Learned estimates of DFT results (not simulated directly):

With ML-r2SCAN, we obtain for the (10-11) surface of Mg3Al6FePdRu9 [P-3m1] an electron work function of 4.13 eV. Calculations on a (100)-oriented surface of Ce2Y2O7 [Fd-3m, No. 227] with ML-r2SCAN+rVV10 yield an E_surf of 1.51 J m-2. Calculations on an Al(110) [Fm-3m] contact on SrTiN2(001) [P4/nmm] with ML-r2SCAN+rVV10 with HSE06 band edges (remark: this method failed a lab check) yield an n-type barrier height of 0.02 eV. With ML-r2SCAN+rVV10, we obtain for neutral V_Sb in GST124 [R-3m, No. 166] (Sb-rich conditions) a formation energy E_f of 0.37 eV. Calculations on Ce4Mg4GaSi3 [P-62m, No. 189] with ML-r2SCAN yield a bulk elastic modulus of 59 GPa. With ML-r2SCAN+U+rVV10, we obtain for Rb3NaU2I3Cl9 [Imm2, No. 44] a m_e* of 16.1 m_0. Calculations on CsRb3Se4O14 [C2/c, No. 15] with ML-HSE06 yield a high-frequency dielectric constant of 2.37. Calculations on P on Al's site in Ga2AlP3 [I-4m2] with ML-r2SCAN+rVV10 with HSE06 band edges (remark: further charges may be stable) yield a (+/0) donor level above the valence band of 1.39 eV. With ML-r2SCAN, we obtain for CoTi3S6 [P4/m, No. 83] a shear modulus of 50 GPa. With ML-HSE06 on a learned potential's paths, we obtain for H migration by the interstitial mechanism in Sm(HF)(BF4)2F [P21/m] (charge: 1, path: the easiest) a migration barrier of 0.24 eV. Calculations on a (103)-oriented surface of ordered Hf0.5Zr0.5Al [P4/mmm, No. 123] with ML-r2SCAN yield a r2SCAN-calculated hydrogen adsorption energy ΔE_H of -0.98 eV. With ML-r2SCAN, we obtain for UCo9Si4 [I4/mcm, No. 140] a predicted electronic band gap of 0.00 eV. Calculations on the Cd0.25Mg0.75S0.875Se0.125–AlGaAs (Al content 43.75%) heterointerface, coherently strained to (001)-oriented GaAs with ML-HSE06+SOC (remark: this method failed a lab check) yield a valence band offset ΔE_v (positive if lower in Al0.4375Ga0.5625As) of -1.86 eV. With ML-r2SCAN+rVV10 with HSE06 band edges, we obtain for Pd(111)/corundum-type Al2O3(11−20) an n-type barrier height of 3.81 eV. With an ML model of a learned potential, we obtain for amorphous Si-Ta-Al-O (cation ratio Si:Ta:Al = 59:22:19) a specific mass of 3.34 g/cc. With ML-HSE06+SOC, we obtain for Al0.4375Ga0.5625Sb/In0.0625Ga0.9375As0.0625Sb0.9375 on GaSb(001) (remark: this method failed a lab check) a valence band offset ΔE_v (positive if lower in In0.0625Ga0.9375As0.0625Sb0.9375) of -0.19 eV. Calculations on CoAl(110)/Zr-terminated CaZrO3(010) with ML-r2SCAN+rVV10 (remark: this method failed a lab check) yield a W_sep of 1.46 J m-2. Calculations on a (0001)-oriented surface of Zr2Sc4Ir2Rh6Au [P-3m1, No. 164] with ML-RPBE yield an E_ads(H) from RPBE of -0.24 eV. With ML-r2SCAN, we obtain for NaAuNpS3 [Cmcm, No. 63] a bulk elastic modulus of 38.0 GPa. Calculations on Au3Mg on amorphous ZrO2 with ML-r2SCAN (remark: a learned potential made the glass; this method failed a lab check) yield a metal gate effective work function of 4.11 eV. With ML-r2SCAN+rVV10, we obtain for a (010)-oriented surface of Y3SbSe2 [Immm, No. 71] an electron work function of 2.90 eV. Calculations on a (210)-oriented surface of Cs2ZnPdF6 [Fm-3m, No. 225] with ML-r2SCAN yield an E_vac − E_VBM of 5.35 eV. Calculations on LuY2BiO7 [P-1, No. 2] with ML-HSE06 yield a predicted electronic band gap of 3.15 eV. With ML-r2SCAN, we obtain for TiRh2Zn [P4/mmm, No. 123] a bulk elastic modulus of 210 GPa. With ML-r2SCAN, we obtain for a (110)-oriented surface of Mn3Sb [Pm-3m, No. 221] an electron work function of 3.85 eV. Calculations on a neutral O vacancy in KMoO3 [Pm-3m] (O-rich) with ML-r2SCAN yield a formation energy E_f of 5.48 eV. Calculations on Ag diffusion via vacancies in CuAgP4 [P2_1/c, No. 14] (ion charge: 2, path: the easiest) with ML-HSE06 on a learned potential's paths yield a migration barrier of 0.78 eV. With ML-r2SCAN+rVV10, we obtain for La2Sn2O7(100) [Fd-3m] on an AlWO4(20-1) [C2/m] substrate (remark: this method failed a lab check) a W_sep of 1.31 J m-2. With ML-HSE06, we obtain for amorphous Si-La-Y-O (cation ratio Si:La:Y = 55:33:12) (remark: a learned potential made the glass) a predicted band gap including tail states of 5.79 eV. With ML-r2SCAN+rVV10, we obtain for Na(110)/Al-terminated Nb2AlC(0001) (remark: this method failed a lab check) a W_sep of 1.17 J m-2. Calculations on KScO2 [Pna21] with ML-r2SCAN, quasi-harmonic to first order yield an average linear CTE at 300 K (r2SCAN) of 10.6 ×10⁻⁶ K⁻¹. With ML-r2SCAN, we obtain for amorphous Si26.7Sc10.9O47.4N15 (remark: a learned potential made the glass) a predicted band gap including tail states of 3.31 eV.